Estimated by a model fitted to DFT

At the ML-r2SCAN+rVV10 level, a fcc Ag(100)/tetragonal Ga<sub>2</sub>AsP(001) [zincblende (100)] stack (remark: this method failed a lab check: work of separation) shows a work of separation of 1.28 J/m².
At the ML-r2SCAN+rVV10 level, a cubic LaCd(100)/chalcopyrite CaGeN<sub>2</sub>(001) stack (remark: this method failed a lab check: work of separation) shows a work of separation of 3.06 J/m².
At the ML-r2SCAN+rVV10 level, a cubic Cu<sub>3</sub>Au(100)/pyrochlore Bi<sub>2</sub>Ir<sub>2</sub>O<sub>7</sub>(100) stack shows a work of separation of 1.64 J/m².
According to ML-r2SCAN+rVV10, a tetragonal Nb<sub>5</sub>Si<sub>3</sub>(110)/hexagonal Zr<sub>5</sub>Al<sub>3</sub>C(10-10) stack has a work of separation of 3.48 J/m².